Ba4V3GaO12 (space group I-43m)
functional: ML-r²SCAN+U
remark: without LO-TO splitting
highest-frequency Γ mode without LO–TO splitting: 847 cm^-1

La3Hf2Ti2Ag7Te6O34 (space group C2/m)
functional: ML-HSE06 hybrid DFT
remark: without LO-TO splitting
highest-frequency Γ mode without LO–TO splitting: 805 cm^-1

BiMoO$_{4}$ (space group C2/c)
functional: ML-r²SCAN+U
remark: without LO-TO splitting
highest-frequency Γ mode without LO–TO splitting: 788 cm^-1

Cu2Sb3 (space group R-3c)
functional: ML-r²SCAN+rVV10
remark: without LO-TO splitting
highest-frequency Γ mode without LO–TO splitting: 198 cm^-1

BaSbYb (space group I4/mmm)
functional: ML-r²SCAN+rVV10
remark: without LO-TO splitting
highest-frequency Γ mode without LO–TO splitting: 124 cm^-1

Ge2RaO6 (space group C2/c)
functional: ML-r²SCAN+U
remark: without LO-TO splitting
highest-frequency Γ mode without LO–TO splitting: 954 cm^-1

Sr2Sc2Te5 (space group P42nm)
functional: ML-r2SCAN meta-GGA
remark: without LO-TO splitting
highest-frequency Γ mode without LO–TO splitting: 246 cm^-1

CdCrNbO$_{6}$Sr (space group Pc)
functional: ML-r²SCAN+U
remark: without LO-TO splitting
highest-frequency Γ mode without LO–TO splitting: 815 cm^-1

Al$_{3}$Th (space group Pm$\bar{3}$m)
functional: ML-r2SCAN meta-GGA
remark: without LO-TO splitting
highest-frequency Γ mode without LO–TO splitting: 267 cm^-1

Cu$_{6}$P$_{4}$S$_{12}$Zn$_{3}$ (space group R3)
functional: ML-r2SCAN meta-GGA
remark: without LO-TO splitting
highest-frequency Γ mode without LO–TO splitting: 500 cm^-1

trigonal BiAgCaF₆ (space group P-31c)
functional: ML-r2SCAN meta-GGA
remark: without LO-TO splitting
highest-frequency Γ mode without LO–TO splitting: 452 cm^-1

B$_{4}$HoW (space group Pbam)
functional: ML-r2SCAN meta-GGA
remark: without LO-TO splitting
highest-frequency Γ mode without LO–TO splitting: 884 cm^-1

FeSe$_{6}$WZn$_{2}$ (space group P2/m)
functional: ML-r²SCAN+U
remark: without LO-TO splitting
highest-frequency Γ mode without LO–TO splitting: 278 cm^-1

F$_{11}$Hf$_{2}$NaV (space group C2/m)
functional: ML-r²SCAN+U
remark: without LO-TO splitting
highest-frequency Γ mode without LO–TO splitting: 651 cm^-1

MgCdSeS (space group R3m)
functional: ML-r²SCAN+rVV10
remark: without LO-TO splitting
highest-frequency Γ mode without LO–TO splitting: 322 cm^-1

K$_{3}$Sb$_{2}$Te$_{6}$Y (space group C2/m)
functional: ML-r²SCAN+rVV10
remark: without LO-TO splitting
highest-frequency Γ mode without LO–TO splitting: 170 cm^-1